# ML estimates for known or invented materials

ML-HSE06 run on triclinic C₉H₉NO₄ in P1̄, (001)-oriented surface, from the bulk band edges finished: ionisation energy = 6.28 eV
an ML model of the study of adsorption in HSE06+D4 (starting from r2SCAN's structures) run on trigonal Gd₃ScIn₆Hg₂S₄O₁₂ in P3, (0001)-oriented surface finished: energy of adsorption of CO from the D4-corrected HSE06 hybrid functional = -0.52 eV
ML-r2SCAN run on tetragonal Ba₄CaLa₄Ru₄ in I4mm finished: ΔEf = -0.09 eV per atom
an ML model of the study of adsorption in HSE06+D4 (starting from r2SCAN's structures) run on orthorhombic FePt₂Cr₄ in Pnma, (101)-oriented surface finished: energy of adsorption of CO from the D4-corrected HSE06 hybrid functional = -2.15 eV
ML-r2SCAN+rVV10 run on rhombohedral Zr₆ScAg in R3̄m finished: ΔEf = 0.02 eV per atom
ML-r2SCAN run on tetragonal V₄Si₃Zn in I4/mmm finished: plasma frequency = 2.50 eV
ML-r2SCAN+rVV10 with HSE06 band edges run on cubic BN(110)/cubic InAs(100) heterointerface finished: valence band offset ΔEv (positive if lower in InAs) = -2.87 eV
ML-r2SCAN+rVV10 run on orthorhombic RhAsS in Pmn2₁ finished: bulk modulus K = 155 GPa
ML-r2SCAN+rVV10 run on Tl(0001) on LiCl(110) (rock salt structure) (remark: this method failed a lab check) finished: work of separation = 0.28 J m-2
an ML model of a dielectric-dependent hybrid with spin–orbit coupling run on NaTaₓNb₁₋ₓO₃ (x = 0.25)/KₓNa₁₋ₓSbO₃ (x = 0.5) heterojunction, (001) orientation, at the in-plane lattice constant of Ba₀.₅Pb₀.₅TiO₃ (remark: this method failed a lab check) finished: valence band offset ΔEv (positive if lower in K₀.₅Na₀.₅SbO₃) = 0.47 eV
ML-HSE06 with spin–orbit coupling run on In0.1875Al0.8125As0.3125P0.6875/AlAs on InP(001) (remark: this method failed a lab check) finished: valence band offset ΔEv (positive if lower in AlAs) = -0.09 eV
an ML model of a dielectric-dependent hybrid with spin–orbit coupling run on CaZrₓHf₁₋ₓO₃ (x = 0.5)/PbTiO₃ heterojunction, (001) orientation, at the in-plane lattice constant of PrScO₃ (remark: this method failed a lab check) finished: conduction band offset ΔEc (positive if lower in CaZr₀.₅Hf₀.₅O₃) = -2.45 eV
ML-r2SCAN+rVV10 run on hexagonal ZrOs₃B₂ in P6/mmm finished: modulus of elasticity in shear = 156 GPa
ML-r2SCAN run on orthorhombic PdInBi in Cmcm, (130)-oriented surface finished: workfunction = 4.19 eV
ML-r2SCAN run on rhombohedral PdAs₂Te₂ in R3̄m finished: modulus of elasticity in shear = 18.7 GPa
ML-r2SCAN run on cubic Ni (nickel) in Im3̄m, dilute solid solution of germanium finished: enthalpy of solution from the pure element = -0.79 eV